Machine-learning estimates, not calculations

We ran ML-estimated HSE06 on Be_i–O_N in GaN and found that its complex binding energy (O_N^+ + Be_i^2+ + 2 e⁻ ⇌ (O_N–Be_i)^+, positive means attraction) is 0.04 eV.